ML-r2SCAN predicts that the (10-10) surface of Mo9Se11 (P63/m) has an electron work function of 5.51 eV.
ML-LDA predicts that the (100) surface of Al5TaN6 (C2/m) has an electron work function of 3.00 eV.
ML-r2SCAN gives the (210) surface of CaYCuZn (F-43m) an electron work function of 3.01 eV.
ML-r2SCAN predicts that the (100) surface of FePt₅Ag₂ intermetallic (No. 139) has an electron work function of 4.85 eV.